According to ML-r2SCAN+U, CaGe2O5 (R3) has an enthalpy of formation of -2.29 eV atom⁻¹.